| Formula | Functional | Remark | Result |
|---|---|---|---|
| R-3m Ba2PCl(10-14) on I4/mcm RbN3(001) | ML-r2SCAN+rVV10 with HSE06 band edges | - | valence band step from RbN3 to Ba2PCl 2.7 eV |
| BaAu2P4 (001) [Fddd] grown on Rb2PtS2 (011) [Immm] | ML-r2SCAN+rVV10 with HSE06 band edges | - | valence band step from Rb2PtS2 to BaAu2P4 0.4 eV |
| KErS2 (10-14) [R-3m] grown on zirconia (110) [Fm-3m] | ML-r2SCAN+rVV10 with HSE06 band edges | 4f levels left out | valence band step from ZrO2 to KErS2 1.7 eV |
| silver thiophosphate (100) [Pmn21] grown on silica (01-11) [P3221] | ML-r2SCAN+rVV10 with HSE06 band edges | - | valence band step from SiO2 to Ag3PS4 3.1 eV |
| F-43m CdS(110) on I41/a BaWO4(001) | ML-r2SCAN+rVV10 with HSE06 band edges | - | valence band step from BaWO4 to CdS 2.1 eV |
| indium tantalate (010) [P2/c] grown on selenium (10-10) [P3121] | ML-r2SCAN+rVV10 with HSE06 band edges | - | valence band step from Se to InTaO4 -2.1 eV |
| C2/m AlNbO4(20-1) on I-42d CuInS2(110) | ML-r2SCAN+rVV10 with HSE06 band edges | - | valence band step from CuInS2 to AlNbO4 -2.1 eV |
| Ba3In2O6 (001) [I4/mmm] grown on Ba3P4 (010) [Fdd2] | ML-r2SCAN+rVV10 with HSE06 band edges | - | valence band step from Ba3P4 to Ba3In2O6 -1.9 eV |
| germanium selenide (100) [Pnma] grown on platinum(II) sulfide (110) [P42/mmc] | ML-r2SCAN+rVV10 with HSE06 band edges | - | valence band step from PtS to GeSe 0.1 eV |
| barium germanate (001) [P212121] grown on silicon (100) [Fd-3m] | ML-r2SCAN+rVV10 with HSE06 band edges | - | valence band step from Si to BaGeO3 -4.2 eV |
| Ba5Nb4O15 (0001) [P-3m1] grown on MgO2H2 (0001) [P-3m1], lattice match 2 | ML-r2SCAN+rVV10 with HSE06 band edges | - | valence band step from MgO2H2 to Ba5Nb4O15 0.3 eV |
| indium phosphide (111)B [F-43m] grown on lanthanum aluminate (110) [Pm-3m], lattice match 3 | ML-r2SCAN+rVV10 with HSE06 band edges | - | valence band step from LaAlO3 to InP 2.6 eV |
| strontium chloride (110) [Fm-3m] grown on boron nitride (110) [F-43m] | ML-r2SCAN+rVV10 with HSE06 band edges | - | valence band step from BN to SrCl2 -0.4 eV |
| germanium nitride (10-10) [P31c] grown on AlInP2 (001) [P-4m2] [zincblende (100)] | ML-r2SCAN+rVV10 with HSE06 band edges | - | valence band step from AlInP2 to Ge3N4 -0.8 eV |
| P41212 SiO2(001) on F-43m AgI(110), fit 2 | ML-r2SCAN+rVV10 with HSE06 band edges | - | valence band step from AgI to SiO2 -3.2 eV |
| lead selenide (100) [Fm-3m] grown on boron nitride (0001) [P63/mmc] | ML-r2SCAN+rVV10 with HSE06 band edges | - | valence band step from BN to PbSe 2.3 eV |